compound  symmetry  theory  remark  result
junction between Sr0.5Ba0.5HfO3 and BaHf0.25Zr0.75O3 (substrate: BaSnO3(001))  -  an ML model of a dielectric-dependent hybrid+SOC  this method failed a lab check  VBO (Ba0.5Sr0.5HfO3 relative to BaZr0.75Hf0.25O3) -0.04 eV
GaHf4Ge3S4  P-42m  ML-DFT-r2SCAN  -  E_form -1.16 eV/atom